Estimates, from a fitted model

# ML-estimated formation enthalpy per atom [eV/at.]; ML-estimated modulus of rigidity [GPa]; ML-estimated bulk modulus K [GPa]
ScO$_2$ -3.31 88 197
SrSe$_3$ -1.15 21.6 37.0
FeCo$_2$W -0.03 122 249
LiBrO3 (space group R-3c) -0.73 20.5 31.1
Hf$_7$Co -0.14 40.6 109
Yb$_2$O -2.10 35.1 62
SiH$_4$S$_2$O$_{10}$ -1.62 21.2 31.6
Yb$_3$Rh$_5$O$_{12}$ -2.00 63 188
HfAl$_{0.7}$Zn$_{2.3}$ -0.36 64 108
Pd$_2$Sb$_6$ -0.28 31.1 83
Cs$_3$Rb$_3$La$_2$Te$_2$F$_8$ -3.00 13.5 26.8
Rb$_8$SnTe$_6$ -1.06 6.0 13.5
CaPt3 -0.68 71 166
In2Pd -0.48 29.2 92
VCuRh$_2$ -0.27 101 217
Mg3Ga2Si3O12 -2.97 85 163